| Formula | Space group | Method | Result |
|---|---|---|---|
| hexagonal Ta4GaC2S | P-6m2 | ML-r²SCAN | real relative permittivity (n² − k²) at 633 nm -4.3 |
| BaSrTi2O6(110) [perovskite (100)]/CaTe(100) heterostructure | - | ML-r2SCAN+rVV10 with HSE06 band edges | electron barrier from CaTe into BaSrTi2O6 -1.74 eV |